Estimates for ideal, clean interfaces

crystal & method & remark & result \\
\hline
Hf$_3$AlN(010)/NbAs(001) interface & ML-predicted r²SCAN+rVV10 & - & work per unit area to separate the interface into two free surfaces 4.61 J m⁻² \\
Ta$_2$Si(112)/Ti$_3$O(0001) interface & ML-predicted r²SCAN+rVV10 & - & work per unit area to separate the interface into two free surfaces 4.85 J m⁻² \\
F-43m BN(110) on P4/nmm BiOF(001) & ML-predicted r²SCAN+rVV10 & - & work per unit area to separate the interface into two free surfaces 1.25 J m⁻² \\
PdGa(110)/SrTl(100) interface & ML-predicted r²SCAN+rVV10 & - & work per unit area to separate the interface into two free surfaces 2.23 J m⁻² \\
NiS(10$\bar{1}$1)/Zr(10$\bar{1}$0) interface & ML-predicted r²SCAN+rVV10 & - & work per unit area to separate the interface into two free surfaces 4.3 J m⁻² \\
PbF$_2$(111)/LaOBr(001) interface & ML-predicted r²SCAN+rVV10 & - & work per unit area to separate the interface into two free surfaces 0.25 J m⁻² \\
CoAl(110)/MoN-terminated δ-MoN-type MoN(11$\bar{2}$0) & ML-predicted r²SCAN+rVV10 & this method has passed no lab check, and failed one on pairs that react & reversible work per unit area to separate the interface into two free surfaces 3.28 J m⁻² \\
ThTe(110)/Ag(100) interface & ML-predicted r²SCAN+rVV10 & - & work per unit area to separate the interface into two free surfaces 1.63 J m⁻² \\
Cs$_2$S(100)/BaTiF$_6$(10$\bar{1}$0) interface & ML-predicted r²SCAN+rVV10 & - & work per unit area to separate the interface into two free surfaces 0.38 J m⁻² \\
Fm-3m Cu(100) on P42/mnm MgH2(100) & ML-predicted r²SCAN+rVV10 & this method failed a lab check: work of separation & work per unit area to separate the interface into two free surfaces 1.59 J m⁻² \\
Fm-3m Li2S(111) on Fm-3m MgO(100) & ML-predicted r²SCAN+rVV10 & - & work per unit area to separate the interface into two free surfaces 0.48 J m⁻² \\
FeCo(110)/Ta$_2$C(10$\bar{1}$0) interface & ML-predicted r²SCAN+rVV10 & - & work per unit area to separate the interface into two free surfaces 5.24 J m⁻² \\